* film of BN(0001) [P6$_3$/mmc] on Mo$_3$B$_2$(100) [P4/mbm]: ML-r²SCAN+rVV10 (remark: this method failed a lab check) work of separation 0.9 J/m²